Approximate values from a learned model

When ordered Cs0.5Na0.5MgSb [P4mm] is calculated with ML-HSE06, the predicted Eg is 1.5 eV. When Ca2AgHgF8 [P-1] is calculated with an ML model of an optimally tuned hybrid with spin-orbit coupling, the predicted Eg is 5.1 eV. When CsCaSb [P4/nmm] is calculated with ML-HSE06, the predicted Eg is 2.2 eV. We ran ML-HSE06 on Li2MgUS4 [P2/m] and found that its predicted Eg is 2.2 eV. When RuSSe [P4/mmm] is calculated with ML-G0W0 with spin-orbit coupling, the predicted Eg is 0.6 eV. When KV2TaO8 [Fm-3m] is calculated with ML-HSE06, the predicted Eg is 3.9 eV. When CuCrAs2 [P21/m] is calculated with ML-HSE06, the predicted Eg is 0.0 eV. When Rb4DySi2Te3Se3 [C2] is calculated with ML-HSE06 (remark: 4f levels left out), the predicted Eg is 2.5 eV.